Actually the ML-estimated index n of Al1.7Fe0.3O3 [R-3c] is 1.9. Actually the ML-estimated index n of Rb6H2Pt3I20 is 2.8.